The following values are all machine-learning estimates of the named functional's results, rather than calculations or measurements. Some random noise has been added.

The ML-estimated r2SCAN+rVV10 value of the work of separation (relaxed, with the impurity staying on whichever surface gives the lower energy) for Au(111) on B-type pentoxide-type Nb2O5(111) with S at an areal density of 5.0 nm^-2 where the two meet (remark: this method failed a lab check: a work of adhesion's change between two substrates) is 0.4 J/m².
Property: impurity-modified work of separation; system: Co(0001) on zircon-type ZrSiO4(100) with O impurities at 6.3e14 cm⁻² where the two meet (remark: not checked against measurements); ML-estimated r2SCAN value: 0.3 J/m2.
The ML-estimated r2SCAN number for the relaxed separation energy per unit area of Ag(111) on orthorhombic perovskite-type LaInO3(010) with F at an areal density of 10.8 nm^-2 trapped beneath the film (remark: not checked against measurements) is 2.00 J/m².
For W(110) bonded to molybdenum disilicide-type MoSi2(101) with 13.6 atoms/nm² of O in between (remark: this method has passed no lab check, and failed one on pairs that react), ML-estimated r2SCAN+rVV10 gives the work of separation after relaxation as 1.7 J/m².
At the ML-estimated r2SCAN level, the relaxed work of adhesion for Ag(111)/NiSi2(111) (fluorite structure) with C at an areal density of 4.0 nm^-2 between film and substrate (remark: not checked against measurements) is about 1.3 J/m².
Question: For an overlayer of Sb(0001) on LaGaO3(120) (orthorhombic perovskite structure) with 1.1e15 Al atoms per square centimetre at the buried interface (remark: this method failed a lab check: a work of adhesion's change between two substrates), what is the work of adhesion (energy per area to part the interface into relaxed surfaces, leaving the impurity where the energy is lower) in ML-estimated r2SCAN+rVV10? Answer: about 1.1 J/m².
We consider Au(111) bonded to MoN-ended MoN(11-20) (δ-MoN structure) with 0.38 ML of H in between (remark: this method has passed no lab check, and failed one on pairs that react), for which the ML-estimated r2SCAN+rVV10 work of separation after relaxation is 1.78 J/m².
For the interface between Al3Sc(111) and Al-ended 211 MAX-type V2AlC(0001) containing 6.4 atoms/nm² of F (remark: not checked against measurements), we find the ML-estimated r2SCAN impurity-modified work of separation to be about 0.6 J/m².
